Approximate values from a learned model:

We ran ML-r2SCAN on Sr3Hf2Zr4Se5O10 [Cm] (at 300 K) and found that its isotopically pure lattice thermal conductivity is 3.4 W/(m K).